Ba3AlGaCu8Te10 (space group P-1) by ML-r2SCAN+rVV10 => hole eff. mass 0.66 m₀
triclinic Fr4Ag2VPS8 (space group No. 2) by ML-HSE06 => predicted band-gap energy 2.65 eV
rhombohedral Na3(CO3)F (space group No. 167) by ML-HSE06 => optical permittivity ε_opt 2.10
orthorhombic Ba2ZnSb2(010) with a rhombohedral IrF3(01-12) overlayer by ML-r2SCAN+rVV10 (remark: this method failed a lab check) => work of separation 2.03 J/m2
triclinic Bi7Al8SnSb16 (space group No. 1) by ML-HSEsol => predicted band-gap energy 0.13 eV
V(110) on SiO2(110) (rutile type) by ML-r2SCAN+rVV10 with HSE06 band edges => n-type Schottky barrier 3.48 eV
tetragonal Ti2SrMn2 (space group No. 139), (111) surface plane by ML-r2SCAN => γ_surf 1.09 J/m2
tetragonal ZrCo2Si2 (space group No. 139), (001) surface plane by ML-r2SCAN => DFT-r2SCAN adsorption energy of atomic nitrogen -1.85 eV
monoclinic Sc6N5 (space group No. 12), (010) surface plane by ML-r2SCAN => γ_surf 1.51 J/m2
monoclinic La2Zr2N3 (space group No. 12) by ML-r2SCAN => Drude plasma energy ħΩ_p 2.79 eV
Te (space group R-3m), dilute Mg solute by ML-r2SCAN+rVV10 => heat of solution ΔH_sol from the pure element -1.35 eV
amorphous Si50Mg35Ta15 oxide by ML-HSE06 (remark: a learned potential made the glass) => predicted band gap E_g including band-tail states 5.25 eV
cubic TiV3N4 (space group No. 221), (111) surface plane by ML-r2SCAN => work function 4.07 eV
hexagonal GdF3 (space group No. 176) by ML-r2SCAN+U and HSE06 => optical permittivity ε_opt 2.43
Cs3Ti2ON3 (space group Pnma) by ML-r2SCAN => hole eff. mass 2.73 m₀
Ge2At3H4I (space group Pmma) by ML-HSE06 => optical permittivity ε_opt 5.96